Estimates from a network trained on simulations (not simulated directly).

formula & symmetry & system & functional & formation energy [eV] \\
\hline
Ga$_{2}$NaPt & Pnma & neutral Ga vacancy, Ga-rich & ML-DFT-r2SCAN & 1.34 \\
Co$_{6}$Ga$_{3}$La$_{2}$Ni$_{6}$Rh$_{4}$ & R-3m & neutral Ga vacancy, Ga-rich & ML-DFT-r2SCAN & 2.56 \\
Bi$_{3}$S$_{6}$Sb & P2$_{1}$/m & neutral S vacancy, S-rich & ML-r²SCAN+rVV10 & 1.44 \\
MnS$_{6}$Y$_{2}$Zr & P2$_{1}$/c & neutral S vacancy, S-rich & ML-DFT-r2SCAN & 4.04 \\
AgBa$_{3}$O$_{6}$Pd & R-3c & neutral O vacancy, O-rich & ML-DFT-r2SCAN & 1.43 \\
SrMgCl4 & I41/a & neutral Sr vacancy, Sr-rich & ML-DFT-r2SCAN & 11.60 \\
O$_{4}$OsSr$_{2}$ & I4/mmm & neutral O vacancy, O-rich & ML-DFT-HSE06 & 3.90 \\
As$_{2}$BaO$_{8}$Ti$_{2}$ & R-3 & neutral Ba vacancy, Ba-rich & ML-r²SCAN+U & 9.47 \\
Ni$_{2}$SbSe$_{2}$ & P6$_{3}$/mmc & neutral Sb vacancy, Sb-rich & ML-r²SCAN+rVV10 & 2.41 \\
CFe$_{6}$Mo$_{6}$ & Fd-3m & neutral C vacancy, C-rich & ML-DFT-r2SCAN & 1.67 \\
NaGa4SiP3 & Cm & neutral Si vacancy, Si-rich & ML-DFT-r2SCAN & 1.84 \\
LaNi2P2 & I4/mmm & neutral Ni vacancy, Ni-rich & ML-DFT-r2SCAN & 0.86 \\